Predictions of a model fitted to DFT for possibly hypothetical materials (not first-principles results).

| Compound | Symmetry | System | Theory | Result |
|---|---|---|---|---|
| BaHgS2 | I4/mcm | (310) surface | ML-r2SCAN | γ<sub>surf</sub> 0.40 J/m^2 |
| PdSn<sub>3</sub>/AlAs(110) | - | - | ML-r2SCAN | γ<sub>int</sub> 0.76 J/m^2 |
| MoNiAsO(100) surface | P4/nmm, tetragonal | - | ML-r2SCAN | work function 4.59 eV |
| Sm/InGaP<sub>2</sub>(001) | - | - | ML-r2SCAN | γ<sub>int</sub> -3.68 J/m^2 |